Estimates, from a fitted model

Property summary for Cs2AgBi0.58In0.42Br6: ML-estimated band gap, 2.32 eV.
Input parameters for S4Au2O11: ML-estimated static dielectric constant = 6.1